Estimates, from a fitted model

For each compound: ML-estimated total thermal conductivity [W/m·K]; ML-estimated atomic volume [Å³ per atom]; ML-estimated formation enthalpy [eV per atom]
rhombohedral Pb₀.₉₈Fe₀.₀₁Li₀.₁₄₅₅Sn₀.₈₂₄₅Sc₀.₀₄B₂O₆ (#148) 3.09 11.77 -2.18
Li₈Yb₃Er₃Sc₂F₃₂ 2.63 11.74 -3.95
Cu₃BSe₃ 1.41 17.86 -0.21
ScBr₃O₁₂ 2.62 15.04 -0.38
K₂DyScCl₂O₇ 1.41 16.38 -1.99
GdCuP₂ 18.2 17.38 -0.96
KNdZnTe3 (Cmcm) 0.93 33.9 -1.23
AsIr2 37.5 15.16 -0.15
Ag3IrSb3S8 0.493 21.6 -0.29
Pr5Mo2P3Se7 1.45 23.4 -1.53
cubic Zr₀.₂₀₈Ge₂.₃₉₂Cu₀.₈₉P₂.₅ (#216) 3.43 18.81 -0.20
orthorhombic TaTe₅ (#63) 11.7 30.8 -0.22
KLu(WS₄)₂ 1.68 25.1 -1.01
Mn3Si2S6 2.93 19.87 -0.94
LiBiSO 1.42 17.33 -1.23
Cr₂SeO 5.7 14.24 -1.20
Er₂Bi₃As₃Se₉S₃ 0.58 25.3 -0.69
Ga₅Ag₁₇Ge₂S₂₀ 0.358 21.3 -0.41
Cu₃NbO₃.₉Se₀.₁ 1.47 12.66 -1.50
HfNiSb 11.0 17.40 -0.67
monoclinic Ag₃Sn₀.₉₉Cr₀.₀₁P₇ (#11) 1.46 19.84 -0.09
Er₁₂Mn₉CoNi₁₇ 7.8 16.64 -0.34
TeMgSb 1.98 29.3 -0.58
NaTlI₂ 0.369 37.2 -1.01
LuTl₂O₂ 3.42 19.02 -1.96
ZnEr₂S₄ 2.91 23.3 -1.96
SrO₀.₀₃Cl₁.₉₇ 1.81 27.9 -2.88
K₃AgTe₂ 1.09 39.9 -0.97
monoclinic LaErYbLuSi₄O₁₄ (#12) 3.59 13.00 -3.54
CaMgGeO₄ 3.68 13.04 -2.81
GdGeSb₃O₈ 1.73 15.39 -2.04
Pr₃SbO₇ 1.65 14.40 -3.17